Rough figures, taken from calculations and perturbed at random.

Checked the approximate PBE0 pairing energy (energy released on pairing) for Hf_{Ga}^+ + Li_{Ga}^- -> (Hf_{Ga}–Li_{Ga})^0 for Hf on Ga's site next to Li on Ga's site in beta-Ga2O3 (C2/m) and got about 0.70 eV.
Checked the approximate hybrid DFT (HSE06) pairing energy (energy released on pairing) for La_{Ca}^- + H_{i}^- -> (La_{Ca}–H_{i})^2- for a pair made of Ca-site La and a H interstitial defect in cubic calcium difluoride (remark: the host may rearrange around La_Ca–H_i(-2); the host may rearrange around La_Ca(-1)) and got 0.14 eV.
Note that the approximate DFT (r2SCAN) pairing energy (energy released on pairing) for Hf_{Zr}^0 + Ti_{Zr}^- -> (Hf_{Zr}–Ti_{Zr})^- for a pair made of Zr-site Hf and Zr-site Ti in monoclinic zirconium(IV) oxide (P2_1/c) is 0.21 eV.
In this work, the pairing energy (energy released on pairing) for Mg_{Hf}^+ + Ti_{Hf}^0 -> (Mg_{Hf}–Ti_{Hf})^+ for Mg on Hf's site next to Ti on Hf's site in HfO2 (Pca21) (remark: the host may rearrange around Mg_Hf–Ti_Hf(+1); a lower state of Mg_Hf–Ti_Hf(+1) may be missing; the host may rearrange around Mg_Hf(+1)) at the approximate DFT (r2SCAN) level is about 0.68 eV.
Within approximate DFT (r2SCAN), the pairing energy (energy released on pairing) for F_{O}^- + F_{O}^- -> (F_{O}–F_{O})^2- for a pair made of O-site F and O-site F in hafnium zirconate (HfZrO4) (Pc, chemically ordered alloy) comes to 1.1 eV.
Property: pairing energy (energy released on pairing) for Hf_{Ga}^+ + O_{i}^+ -> (Hf_{Ga}–O_{i})^2+; system: a pair made of Ga-site Hf and an O self-interstitial in monoclinic gallium sesquioxide; approximate PBE0 value: 0.1 eV.
System: a pair made of In-site Be and P-site S in cubic indium monophosphide (F-43m); functional: approximate hybrid DFT (HSE06); pairing energy (energy released on pairing) for EF at the VBM: about 0.19 eV.
For reference, the approximate DFT (r2SCAN) pairing energy (energy released on pairing) for B_{Ge}^- + Ga_{Ge}^- -> (B_{Ge}–Ga_{Ge})^2- for a pair made of a substitutional B impurity and a substitutional Ga impurity in α-germanium is -0.26 eV.
Going by approximate PBE0, the pairing energy (energy released on pairing) for Ba_{Hf}^0 + La_{Hf}^- -> (Ba_{Hf}–La_{Hf})^- for Ba on Hf's site next to La on Hf's site in monoclinic HfO2 (P21/c) (remark: the host may rearrange around Ba_Hf–La_Hf(-1); the host may rearrange around Ba_Hf(0)) should be 0.77 eV.
The short answer is that the approximate DFT (r2SCAN) pairing energy (energy released on pairing) for Al_{Ga}^0 + V_{In}^0 -> (Al_{Ga}–V_{In})^0 for a pair made of Ga-site Al and an In vacancy in indium gallium zinc oxide (InGaZnO4) (P2/m, chemically ordered alloy) (remark: the host may rearrange around Al_Ga–v_In(0); Al_Ga–v_In can rearrange into a lower defect; the host may rearrange around v_In(0)) is 0.1 eV.
Going by approximate hybrid DFT (HSE06), the pairing energy (energy released on pairing) for EF at the CBM for a pair made of O-site S and Hf-site W in m-hafnium(IV) oxide (remark: some electrons of S_O–W_Hf(-4) may be the host's own; some electrons of W_Hf(-3) may be the host's own; a level of S_O–W_Hf may be missing) should be about 1.1 eV.
When a pair made of Zr-site Ga and Zr-site Si in m-zirconium(IV) oxide is treated with approximate DFT (r2SCAN), the pairing energy (energy released on pairing) for Ga_{Zr}^0 + Si_{Zr}^0 -> (Ga_{Zr}–Si_{Zr})^0 is 0.61 eV.
Modelling a pair made of S-site N and Mo-site Ti in 2H-moly disulfide (P6_3/mmc) with approximate hybrid DFT (HSE06), one finds that the pairing energy (energy released on pairing) for N_{S}^0 + Ti_{Mo}^- -> (N_{S}–Ti_{Mo})^- is about -0.11 eV.
For a pair made of N-site F and Ga-site In in hexagonal gallium mononitride, the pairing energy (energy released on pairing) for F_{N}^2+ + In_{Ga}^0 -> (F_{N}–In_{Ga})^2+ expected from approximate DFT (r2SCAN) is -0.28 eV.
Approximate hybrid DFT (HSE06) predicts the pairing energy (energy released on pairing) for Si_{As}^- + V_{As}^3+ -> (Si_{As}–V_{As})^2+ for a pair made of As-site Si and an As vacancy in zinc blende gallium monoarsenide (remark: v_As can rearrange into a lower defect) to be about 1.0 eV.
Turning to a vacancy of As next to interstitial H in zinc-blende AlAs (F-43m), the approximate hybrid DFT (HSE06) pairing energy (energy released on pairing) for V_{As}^+ + H_{i}^+ -> (V_{As}–H_{i})^2+ amounts to 1.61 eV.
The pairing energy (energy released on pairing) for Ge_{Si}^0 + Mg_{Si}^+ -> (Ge_{Si}–Mg_{Si})^+ that approximate DFT (r2SCAN) assigns to Ge on Si's site next to Mg on Si's site in alpha-quartz SiO2 (P3221) (remark: the host may rearrange around Ge_Si–Mg_Si(+1); the host may rearrange around Mg_Si(+1); a lower state of Mg_Si(+1) may be missing) is 0.8 eV.
The table lists the approximate hybrid DFT (HSE06) pairing energy (energy released on pairing) for EF at the VBM for a pair made of a substitutional B impurity and a substitutional P impurity in diamond (carbon) as about 1.01 eV.
